Within ML-r2SCAN, monoclinic Sc6N2SeS3 in C2/m, #12 is found to have a predicted band gap of 0.0 eV. cubic manganese(II) chloride (MnCl2) in Fm-3m, #225 was studied in ML-r2SCAN+U, where its mean electron mass equals 1.8 electron masses. MgHfN2 in I4mm was studied in ML-HSE06, where its energy of formation equals -1.5 eV per atom. Within ML-r2SCAN, orthorhombic VRhIrPt in Pmmm, #47 is found to have a shear modulus of 173 GPa. Within ML-HSE06 with spin–orbit coupling, a Mg0.75Zn0.25S/ZnSe0.625S0.375 heterostructure on Si0.96875Ge0.03125(001) (remark: this method failed a lab check) is found to have a hole barrier from the first layer into the second of -1.2 eV. a Td-WTe2 contact to single-layer ZrS2 was studied in ML-r2SCAN+rVV10 with HSE06 band edges (remark: this method failed a lab check), where its electron barrier equals 0.3 eV. Within ML-r2SCAN, tetragonal Cs16Y9Zr4In3 in P4/mmm, #123 is found to have a shear modulus of 6 GPa. Within ML-r2SCAN with HSE06 band edges, ZrNi2Ga on GaN(10-10) (remark: this method failed a lab check) is found to have an electron barrier of 0.9 eV. In2GaAs3 in I-4m2 was studied in ML-HSE06, where its predicted band gap equals 0.6 eV. Within ML-r2SCAN+rVV10, TlBS3 in P21/c (at 300 K) is found to have an isotopically pure lattice thermal conductivity of 0.6 W/(m K). Within ML-r2SCAN, orthorhombic CaSrAg2As4 in Amm2, #38 is found to have an energy of formation of -0.6 eV per atom. Within ML-HSE06 with spin–orbit coupling, In0.25Al0.6875Ga0.0625N/AlN on AlN(0001) (remark: this method failed a lab check) is found to have a hole barrier from the first layer into the second of 0.7 eV.